- N2CuO4 (P4/ncc), Cu vacancy (Va(Cu)) diffusion, ion charge: 2, path: the easiest: ML-HSE06 on a learned potential's paths migration barrier 1.1 eV
- V3Mo gate electrode on amorphous ZrO2: ML-r2SCAN meta-GGA (remark: a learned potential made the glass) unrelaxed work of separation 3.6 J/m²
- K2Sc6Ni2AsSe10 (P-31m): ML-HSE06 hybrid DFT predicted band gap 0.7 eV
- In0.375Al0.1875Ga0.4375As/Al0.125Ga0.875As heterojunction on a (001) Zn0.75Cd0.25Se substrate: ML-HSE06 with spin–orbit coupling (remark: this method failed a lab check) electron barrier from the first layer into the second 0.1 eV
- La3Hf4N3 (P2_1/c), one hafnium and one lanthanum atom with their lattice sites swapped, charge: 0: ML-r2SCAN meta-GGA energy to exchange two nearby atoms 1.8 eV
- ScNi on 3C-SiC(110): ML-r²SCAN with HSE06 band edges (remark: this method failed a lab check) electron barrier 0.5 eV
- B7AsO12 (P2_13): ML-HSE06 hybrid DFT electronic permittivity 2.3
- MgSc6Si2S14 (P3), at T = 300 K: ML-r2SCAN meta-GGA isotopically pure lattice thermal conductivity 2.3 W/(m K)
- monolayer MoSi2N4 supported on NbS2: ML-r²SCAN+rVV10 unrelaxed work of separation 0.3 J/m²
- amorphous Sn41Ga37Zr22 oxide: ML-r2SCAN meta-GGA (remark: a learned potential made the glass) static dielectric constant 15
- Re5CN2 (P-6m2), one rhenium and one nitrogen atom with their lattice sites swapped, charge: 0: ML-r2SCAN meta-GGA energy to exchange two nearby atoms 6.2 eV
- WCrRh6 (P4/mmm), neutral Va(W) defect, in the tungsten-rich limit: ML-r2SCAN meta-GGA formation energy 3.0 eV